Estimates, from a fitted model

# ML-estimated melting point [kelvins]; ML-estimated enthalpy of formation [eV/atom]
YPb = 1717 -0.68
Al₃F₁₂Nd = 1187 -4.02
ReAgSe4 = 1009 -0.25
ErSb₂ = 1532 -0.79
LuBr₃ (lutetium tribromide) = 1227 -2.12
F₆PtTl₂ = 744 -1.77
SbZr = 1982 -0.90
Ir₂W = 2865 -0.33
Ag₃SbSe₃ = 744 -0.18
Cd₂Pb = 467 0.04
CoIr₂O₄ = 1816 -0.95
RhSbV₂ = 1691 -0.40
Br₃C = 274 0.00
Co₁₁Ti₉ (I4/m, no. 87) = 1537 -0.33
S₂TeZn₃ = 1637 -0.88
Ni₆O₁₈P₄Te = 1541 -1.90